Machine-learning estimates, not calculations

{"compound": "monoclinic HfO2", "system": "Ca_Hf-Cr_i pair", "method": "estimated HSE06", "remark": "shallow levels aren't counted", "trap depth Ec − Et (+1/+2) [eV]": 4.06}
{"compound": "GaN", "system": "Lu_Ga-Mg_Ga pair", "method": "surrogate HSE06", "remark": "shallow levels aren't counted", "trap depth Ec − Et (−1/0) [eV]": 3}